Surrogate-model predictions

| crystal | space group | case | method | result |
|---|---|---|---|---|
| bixbyite In2O3 | Ia-3 | N_O-Ni_i complex | ML-HSE06 | binding energy (positive if they attract) (between neutral defects) 1.54 eV |
| hexagonal La2O3 | - | first-neighbour pair formed by Li at an interstitial site and interstitial O | surrogate HSE06 | binding energy (positive if they attract) (Fermi level at the conduction band's bottom) 0.26 eV |